* potassium bismuth sulfide (112̄0)/copper aluminum disulfide (110) heterointerface: ML-r²SCAN+rVV10 with HSE06 band edges E_c(KBiS₂) - E_c(CuAlS₂) -1.98 eV